ML estimates for real and hypothetical materials (not simulated directly)

Formula, Symmetry, Method, Remark, Predicted electronic band gap [eV]
CdCuKSiS4, P1, ML-HSE06, -, 2.92
C12H18N2Ca3S, P-1, ML-HSE06, -, 4.23
C14H18MgO6, P2_1/c, ML-HSE06, -, 4.63
LiLa4CuO8, Cmmm, ML-HSE06, -, 2.45
ReMg4N5, Cc, ML-HSE06, -, 2.79
Cs3KMn2Cl8, P-3m1, ML-HSE06, -, 5.49
CuHo3SiS7, P6_3, ML-HSE06, 4f levels left out, 2.80
GaCdAgTeSe2, C222_1, ML-HSE06, -, 1.28
Be2EuAs2, P-3m1, ML-HSE06, -, 0.39
Ca3Y2O6, I4/mmm, ML-HSE06, -, 4.14
BiAgNaRb, P2_1/m, ML-HSE06, -, 1.10
Nb2MgCa3O9, P-3m1, ML-GW (G0W0 from r2SCAN), -, 4.91